Estimates from a network trained on simulations for known or invented materials (not calculations)

formula	symmetry	case	method	result
monoclinic Sr8Mn3N8	#12	(010) face	ML-RPBE	adsorption energy of H by RPBE -0.9 eV
LiMo3Se4	P-1	(02-1) surface	ML-RPBE	adsorption energy of O by RPBE 0.8 eV